Machine-learning estimates, not calculations

Task: estimate the ML-r²SCAN+rVV10 result for the YZn(110)/FeCo(110) interface.
Answer: work of separation 3.51 J m-2

Q: What does ML-r²SCAN+rVV10 give for the MgPd(111)/CaF₂(111) interface (remark: this method failed a lab check: work of separation)?
A: The work of separation is 0.54 J m-2.

Task: estimate the ML-r²SCAN+rVV10 result for the Cs(110)/AgCoO₂(101̄0) interface (remark: this method failed a lab check: work of separation).
Answer: work of separation 0.88 J m-2

Task: estimate the ML-r²SCAN+rVV10 result for the ErMg(111)/Cu(111) interface.
Answer: work of separation 2.8 J m-2

Q: What does ML-r²SCAN+rVV10 give for the Sc₃InN(100)/Ca₂Sn(100) interface (remark: this method failed a lab check: work of separation)?
A: The work of separation is 1.38 J m-2.

Task: estimate the ML-r²SCAN+rVV10 result for the HoRh(110)/CdAs₂O₆(101̄0) interface (remark: this method failed a lab check: work of separation).
Answer: work of separation 3.72 J m-2

Q: What does ML-r²SCAN+rVV10 give for the Cu(100)/VTc(110) interface?
A: The work of separation is 4.33 J m-2.

Task: estimate the ML-r²SCAN+rVV10 result for the hexagonal NbN(101̄2)/Rh(100) interface.
Answer: work of separation 5.15 J m-2